crystal; theory; remark; conduction band offset (barrier for electrons) [eV]
Ge0.7Ta0.3O2.15–single-layer molybdenum ditelluride interface; ML-r2SCAN with hybrid band edges; "a learned potential made the glass; this method failed a lab check"; 0.53
amorphous Si0.6Al0.4O1.8 on SiGe; ML-r2SCAN with hybrid band edges, after melting in r2SCAN; this method failed a lab check; 3.17